To the reader: each result here is what a machine-learned model estimates the named functional would give, not a calculation or measurement. Some random noise has been added.

The ML-estimated HSE06 binding energy (cost of moving the two defects far apart, all species neutral) for one Ga atom in place of a host Si atom and an extra Zn atom between lattice sites on neighbouring sites in SiGe (F-43m) is about 1.3 eV.
Checked the ML-estimated HSE06 binding energy (cost of moving the two defects far apart, all species neutral) for Bi on the Si sublattice and vanadium substituting for Ge side by side in SiGe and got about 1.1 eV.
If ML-estimated HSE06 is used for the Sb_Si substitutional defect with Sc occupying one Si site as its nearest neighbour in silicon (remark: all defects neutral), the resulting defect-pair binding energy is 2.0 eV.
Note that the ML-estimated HSE06 pair dissociation energy (energy needed to split the neutral pair into isolated neutral defects) for a pair of adjacent defects in germanium comprising Ag at a site normally held by Ge and Se on the Ge sublattice is 2.3 eV.
The short answer is that the ML-estimated HSE06 trapping energy (energy released when the neutral cluster binds one more neutral interstitial) for the defect in Ge (Fd-3m) made by adding an interstitial Cr atom to a dopant-vacancy complex of composition Se3V is 1.7 eV.
Turning to Si (Fd-3m) containing the N interstitial and Ag on a host lattice site as nearest neighbours, the ML-estimated HSE06 neutral complex binding energy amounts to 0.98 eV.
Within ML-estimated HSE06, the binding energy of the added interstitial for Ru at an interstitial site attached to the BV cluster in Si (Fd-3m) (remark: all defects neutral) comes to 4.5 eV.
Checked the ML-estimated HSE06 binding energy (cost of moving the two defects far apart, all species neutral) for Ge (Fd-3m) with one Zr atom in an interstitial position sitting right next to Cu occupying one Ge site and got about 2.4 eV.
ML-estimated HSE06 | the C_i defect directly beside vanadium occupying one Si site in SiGe | neutral complex binding energy | 2.4 eV
As for one Cl atom in an interstitial position immediately neighbouring the B interstitial in germanium, the binding energy (drop in energy from two distant neutral defects to one neutral pair) with ML-estimated HSE06 comes out at 1.54 eV.
The ML-estimated HSE06 functional places the complex binding energy (sum of the two neutral formation energies minus that of the neutral pair) for a complex of one Ga atom in place of a host Ge atom and vanadium substituting for Ge at nearest-neighbour separation in Ge (Fd-3m) at about 0.4 eV.
ML-estimated HSE06 pair binding energy (neutral charge states, negative if unbound) for interstitial Ta immediately neighbouring interstitial Zr in silicon: about 1.4 eV.
For a defect pair in SiGe (F-43m) with a single Mn interstitial next to a single vanadium atom replacing Ge, the ML-estimated HSE06 pair stabilization energy (energy saved by combining two neutral defects into a neutral complex) is 1.95 eV.
The ML-estimated HSE06 binding energy (cost of moving the two defects far apart, all species neutral) for interstitial Ti and an extra Cu atom between lattice sites on neighbouring sites in Si (Fd-3m) is about 0.79 eV.
For SiGe (F-43m) with the B_i defect sitting right next to substitutional Ga on the Ge site, we find the ML-estimated HSE06 association energy (energy released on pairing, with all species neutral) to be 1.5 eV.
We consider an extra Cl atom between lattice sites with a single Au atom replacing Ge as its nearest neighbour in germanium, for which the ML-estimated HSE06 pair stabilization energy (energy saved by combining two neutral defects into a neutral complex) is about 0.78 eV.
